ML estimates (not simulated directly):

In0.375Al0.625Sb/InP0.4375Sb0.5625 on In0.8125Al0.1875Sb(001) | ML-HSE06 with spin–orbit coupling | predicted energy gap of In₀.₃₇₅Al₀.₆₂₅Sb 0.90 eV
Sr₃Mg₁₀Bi₆Sb₂Te₄ (space group P1̄) | ML-r2SCAN+rVV10 | bulk modulus (K) 38 GPa
Y5Pd6Pt (space group Immm) | ML-r2SCAN | bulk resistivity × electron mean free path 16.2 ×10⁻¹⁶ Ω m²
SrAg₂SnTe₄ (space group I4̄2m) | ML-r2SCAN+rVV10 and r2SCAN | band strength A of the most intense IR absorption 284 km/mol